Surrogate-model predictions

{"formula": "V(110)/KMgF₃(100)", "xc": "estimated r²SCAN+rVV10", "remark": "this method failed a lab check: work of separation", "work per unit area to separate the interface into two free surfaces [J m⁻²]": 0.63}